Estimates, from a fitted model

Columns: ML-estimated forbidden gap [electronvolts]; ML-estimated volume per atom [Å³]
Cs$_{2}$AgBiBr$_{5.9}$I$_{0.1}$, 2.2 36.4
NaCl$_{0.94}$F$_{0.06}$, 8.4 22.0
Ca$_{0.9}$Ni$_{0.1}$O, 4.4 13.56
AlHgSbSe, 0.8 28.0
Ge$_{0.1}$TeSi$_{0.9}$, 1.0 27.4
CuAuTe$_{4}$ (space group P2$_{1}$/m, no. 11), 0.11 26.3
La$_{0.97}$Ce$_{0.03}$P$_{3}$O$_{9}$, 8.0 13.75
Ho3Al0.2Ga0.8O6, 5.5 13.28
NiSb$_{2}$Se$_{4}$, 0.49 23.9
InCe$_{4}$SbS$_{9}$ (space group P4$_{1}$2$_{1}$2, no. 92), 1.8 24.7
Rb1.9K0.1Mg2S3O12, 7.6 13.82
Tb2CrPO6, 2.8 11.86
BeSiAs2, 1.7 18.75
SrGa$_{2}$Sb$_{2}$O$_{7}$, 3.7 16.71
Ba$_{5}$Ta$_{2}$ClO$_{9}$, 4.2 19.00
CsSmZn2Se3S, 2.6 27.6